Neural-network predictions for real and hypothetical materials (not calculations)

Compound	Symmetry	System	Functional	Diffusion barrier [eV]
YRhZn	Cmcm	Rh hopping between interstitial positions, path: the easiest	ML-r2SCAN on a learned potential's paths	0.8
EuHf3N5	Cmcm	N migration by the vacancy mechanism, path: the easiest	ML-r2SCAN on a learned potential's paths	1.9
Cl6Fr2U	P-3m1	migration of the chlorine vacancy, ion charge: -1, path: the easiest	ML-r2SCAN+U+rVV10 on a learned potential's paths	0.5
cubic SrTcO<sub>3</sub>	-	Tc vacancy migration, ion charge: 2, path: the easiest	ML-r2SCAN+U on a learned potential's paths	3.5
C<sub>5</sub>H<sub>6</sub>LiN<sub>3</sub>O<sub>3</sub>	P2<sub>1</sub>/c	O vacancy migration, ion charge: -2, path: the easiest	ML-HSE06 on a learned potential's paths	1.1
NaIr3Al6Si6O21(BO3)3F	R3m	F migration by the vacancy mechanism, charge: -1, path: the easiest	ML-r2SCAN+U on a learned potential's paths	4.4
Y<sub>4</sub>MnSi<sub>2</sub>As<sub>2</sub>S<sub>14</sub>	P2<sub>1</sub>	S hopping between interstitial positions, path: the easiest	ML-HSE06 on a learned potential's paths	0.7
CsKY<sub>2</sub>O<sub>4</sub>	C222<sub>1</sub>	O vacancy migration, ion charge: -2, path: the easiest	ML-HSE06 on a learned potential's paths	0.8
Ni<sub>3</sub>Ti	Pm-3m	Ni vacancy migration, path: the easiest	ML-r2SCAN on a learned potential's paths	1.4
SrCuIn5	P4/mmm	Cu migration by the interstitial mechanism, path: the easiest	ML-r2SCAN on a learned potential's paths	0.4
BaLa<sub>2</sub>GeN<sub>4</sub>	P-42<sub>1</sub>m	Ba vacancy migration, ion charge: 2, path: the easiest	ML-r2SCAN on a learned potential's paths	1.2
Ag2CoSiS4	I-42m	Ag migration by the vacancy mechanism, charge: 1, path: the easiest	ML-r2SCAN on a learned potential's paths	0.4